Values estimated by a neural network for materials that may not exist:

Calculations on BL ScCuP2Se6 with ML-r2SCAN+rVV10 (remark: this method failed a lab check) yield a work of adhesion of 0.265 J/m2.
With ML-DFT-HSE06, we obtain for amorphous Ga23Sb17Se60 (remark: a learned potential made the glass) an estimated E_gap (excl. tail states) of 2.18 eV.
With ML-DFT-HSE06, we obtain for amorphous B58Mg42 oxide (remark: a learned potential made the glass) an estimated band gap (tail states included) of 5.42 eV.
Calculations on a stack with Cs oxide between amorphous SiO2 and amorphous HfO2 at a coverage of 10.9×10¹⁴ cations/cm² with ML-DFT-r2SCAN (remark: a learned potential made the glass; this method failed a lab check; the HfO2 is largely crystalline) yield a threshold voltage shift of -2.185 V.
With an ML model of a dielectric-dependent hybrid + SOC, we obtain for KTa0.5Nb0.5O3/LaLuO3 on Ba0.5Pb0.5TiO3(001) (remark: this method failed a lab check) a conduction-band offset (LaLuO3 minus KTa0.5Nb0.5O3) of 3.73 eV.
Calculations on the AlGaAs (Al fraction 0.625)/InGaSb (In fraction 0.0625) heterojunction, coherently strained to (001)-oriented InP with ML-HSE06 + SOC (remark: this method failed a lab check) yield a valence-band offset (Al0.625Ga0.375As minus In0.0625Ga0.9375Sb) of -1.07 eV.
Calculations on amorphous As13Ge18Se52Te17 with ML-DFT-r2SCAN (remark: a learned potential made the glass) yield a static dielectric constant of 11.2.
Calculations on Rh(111) deposited on Sr-terminated SrMoO3(001) with ML-r2SCAN+rVV10 (remark: this method failed a lab check) yield an interfacial work of separation of 1.61 J/m2.
With ML-DFT-HSE06, we obtain for NbCu7Te3Se3 (P2_1/m) an estimated energy band gap of 0.77 eV.
With ML-r2SCAN+rVV10, we obtain for Ba2ThS6 (P4_2/nmc) a shear elastic modulus of 23.7 GPa.
With ML-DFT-r2SCAN, we obtain for the Ta3B4/Ge(110) metal-semiconductor junction a γ_int of 1.61 J/m2.
Calculations on CdSnAsP (I2_12_12_1) with ML-G0W0 with spin-orbit coupling yield an estimated energy band gap of 0.58 eV.
Calculations on Li(NH3)B3H8 (P2_12_12_1) with ML-r2SCAN+rVV10 yield a formation energy from the elements of -0.29 eV atom⁻¹.
Calculations on Mg24Ge7O36(CO4) (I-4m2) with ML-r2SCANh yield an estimated energy band gap of 5.15 eV.
Calculations on Sr4Bi2Se (I-42d) (temperature: 300) with ML-r2SCAN+rVV10 yield an average lattice thermal conductivity κL at room temperature without isotope scattering (Boltzmann transport equation, r2SCAN) of 0.92 W/m-K.
Calculations on amorphous Mg55Si45 oxynitride with 48% N with ML-r2SCAN+rVV10 (remark: a learned potential made the glass) yield an energy of formation from the elements of -2.07 eV atom⁻¹.
Calculations on a-ZrO2 with a crystalline Mn3Al overlayer, with 7 interfacial O atoms per nm² with ML-DFT-r2SCAN (remark: a learned potential made the glass) yield an unrelaxed W_sep of 2.79 J/m2.
Calculations on the (100) surface of AgAu6Zn3 (P21/m) with ML-RPBE yield a N adsorption energy (RPBE) of 2.09 eV.
Calculations on the (01-12) surface of Ti5Si2C3 MAX phase with ML-RPBE yield an O adsorption energy (RPBE) of -1.43 eV.
With ML-HSE06, on the structure from r2SCAN, we obtain for Ba3VO6 (P-1) an electronic contribution to the dielectric constant of 3.57.
With ML-DFT-HSE06, we obtain for KZn4In2RuO10 (Amm2) an estimated energy band gap of 2.10 eV.
With ML-DFT-r2SCAN, we obtain for Ru in Ni at 500 K a grain-boundary segregation free energy ΔG_seg of -0.23 eV.
With ML-DFT-r2SCAN, we obtain for LaRu2Si2 (I4/mmm) a plasma energy of 4.27 eV.
With ML-r2SCAN+rVV10, we obtain for Au(111) (Fm-3m) with an YB12(111) (Fm-3m) overlayer (remark: this method failed a lab check) an interfacial work of separation of 2.89 J/m2.